Machine-learning estimates, not calculations

Task: estimate the ML-predicted r2SCAN+rVV10 result for YGe(001) grown on CaGa2As2(10-14) (remark: this method failed a lab check: work of separation).
Answer: work of separation per unit area 1.18 J/m^2

Q: What does ML-predicted r2SCAN+rVV10 give for P-6m2 WC(10-10) on Pnma SrNbO3(101)?
A: The work of separation per unit area is 3.26 J/m^2.

Task: estimate the ML-predicted r2SCAN+rVV10 result for Fd-3m LiGa(111) on Fm-3m Rh2P(111).
Answer: work of separation per unit area 1.99 J/m^2

Q: What does ML-predicted r2SCAN+rVV10 give for R-3c Ti2O3(11-20) on P4/nmm BaHCl(001) (remark: this method failed a lab check: work of separation)?
A: The work of separation per unit area is 0.76 J/m^2.

Task: estimate the ML-predicted r2SCAN+rVV10 result for LaCuOSe(100) grown on Rb2S3(110).
Answer: work of separation per unit area 0.45 J/m^2

Q: What does ML-predicted r2SCAN+rVV10 give for Mo(100) grown on CaZrO3(001) (remark: this method failed a lab check: work of separation)?
A: The work of separation per unit area is 2.34 J/m^2.

Task: estimate the ML-predicted r2SCAN+rVV10 result for Ti2GaC(0001) grown on Cu3Al(001).
Answer: work of separation per unit area 4.1 J/m^2

Task: estimate the ML-predicted r2SCAN+rVV10 result for β-Co(111) grown on YNiSb(100) (remark: this method failed a lab check: work of separation).
Answer: work of separation per unit area 2.28 J/m^2